Values estimated by a neural network (not first-principles results)

Formula  Symmetry  Functional  Distance to the next conduction band of its spin [eV]
GaMnY2O6  P2_1/c, No. 14  ML-r²SCAN+U  0.13